Estimated by a model fitted to DFT

I4/mcm Hf2Si(001) on Fm-3m ScN(100) | ML-r2SCAN+rVV10 (remark: this method failed a lab check: work of separation) | ideal work of separation: 2.63 J/m²
Hf2Te (001)/SrTa2O6 (100) interface | ML-r2SCAN+rVV10 (remark: this method failed a lab check: work of separation) | ideal work of separation: 0.99 J/m²
P6/mmm NdGa2(10-12) on Fd-3m ZnGa2O4(100) | ML-r2SCAN+rVV10 (remark: this method failed a lab check: work of separation) | ideal work of separation: 2.99 J/m²
ZrSi (111)/Ta (111) interface | ML-r2SCAN+rVV10 | ideal work of separation: 3.47 J/m²
AlAs (110)/SiC2N4 (110) interface | ML-r2SCAN+rVV10 | ideal work of separation: 0.82 J/m²
WS2 (0001)/AlAs (111)B interface | ML-r2SCAN+rVV10 | ideal work of separation: 0.47 J/m²
Ta4AlC3 (0001)/HfS2 (0001) interface | ML-r2SCAN+rVV10 (remark: this method failed a lab check: work of separation) | ideal work of separation: 1.72 J/m²
Sb (0001)/Cu3Sn (021) interface | ML-r2SCAN+rVV10 | ideal work of separation: 0.8 J/m²
MnPt (101)/SrTl (100) interface | ML-r2SCAN+rVV10 | ideal work of separation: 2.09 J/m²
I4/m Nb5Te4(110) on I4/mmm Y2BiO2(101) | ML-r2SCAN+rVV10 | ideal work of separation: 0.78 J/m²
interface between Au (111) and TiB (101) | ML-r2SCAN+rVV10 (remark: this method has passed no lab check, and failed one on pairs that react) | ideal work of separation: 2.88 J/m²
Pd2Ge (10-10)/CoPt (001) interface | ML-r2SCAN+rVV10 | ideal work of separation: 3.76 J/m²
Fm-3m HfO2(110) on P-4m2 InGaP2(100) [zincblende (110)] | ML-r2SCAN+rVV10 | ideal work of separation: 0.94 J/m²
W2C (101)/Nb3Si2 (100) interface | ML-r2SCAN+rVV10 | ideal work of separation: 5.2 J/m²
Mo2C (111)/NbRu (101) interface | ML-r2SCAN+rVV10 | ideal work of separation: 4.63 J/m²
BaAg5 (0001)/V3Sn (100) interface | ML-r2SCAN+rVV10 | ideal work of separation: 2.16 J/m²
interface between Ca (111) and polar orthorhombic hafnia-type ZrO2 (100) | ML-r2SCAN+rVV10 (remark: this method failed a lab check: a work of adhesion's change between two substrates) | ideal work of separation: 1.68 J/m²
SrMnO3 (110)/K3OI (100) interface | ML-r2SCAN+rVV10 | ideal work of separation: 0.96 J/m²
Cr3C (010)/SrGa4O7 (110) interface | ML-r2SCAN+rVV10 (remark: this method failed a lab check: work of separation) | ideal work of separation: 2.66 J/m²
Ti2GaC (0001)/ZrRh3 (100) interface | ML-r2SCAN+rVV10 | ideal work of separation: 5.72 J/m²
Ti (10-10)/Mo2B (001) interface | ML-r2SCAN+rVV10 | ideal work of separation: 5.17 J/m²
Cu (111)/TbNiSb (110) interface | ML-r2SCAN+rVV10 (remark: this method failed a lab check: work of separation) | ideal work of separation: 2.31 J/m²
Cmcm FeAl6(001) on R-3c Ga2O3(10-11) | ML-r2SCAN+rVV10 (remark: this method failed a lab check: work of separation) | ideal work of separation: 2.73 J/m²
P-3m1 NiTe2(0001) on Pmn21 Cu3PSe4(010) | ML-r2SCAN+rVV10 (remark: this method failed a lab check: work of separation) | ideal work of separation: 0.46 J/m²